At the ML-r2SCAN with HSE06 band edges level, a N$_{\mathrm{Se}}$ center in SrCa$_2$PbSe$_4$ (P4/mmm, #123) (in the growth that favours it most) (remark: further charges may be stable) shows a formation energy with Fermi level in mid gap of 2.49 eV.

According to an ML model of the study of a defect (r2SCAN, against HSE06's band edges), K on Sr's site in Sr5Sn2P6 (Pbam) (remark: further charges may be stable) has a defect's formation energy in mid-gap, under the growth that favours it of 0.71 eV.